Approximate values from a learned model for possibly hypothetical materials (not calculations).

Within ML-r²SCAN with HSE06 band edges, the Mg<sub>Te</sub> defect in MgTeO<sub>3</sub> (R-3, #148) (at the chemical potential limit most favorable to the defect) (remark: further charges may be stable) is found to have a formation energy (E<sub>F</sub> = E<sub>g</sub>/2) of 2.99 eV.
Within an ML model of the study of a defect (r²SCAN, against HSE06's band edges), the N<sub>i</sub> defect in MgS (P6<sub>3</sub>mc, #186) (remark: further charges may be stable) is found to have a defect formation energy E<sub>f</sub> (E<sub>F</sub> at midgap, most favorable chemical potentials) of 3.89 eV.